Predictions of a model fitted to DFT for materials that may not exist (not calculations)

1. P6/mmm NdGa2(0001) on Fm-3m Co2FeAl(100): ML-r2SCAN+rVV10 (remark: this method failed a lab check) W_sep 3.71 J m⁻²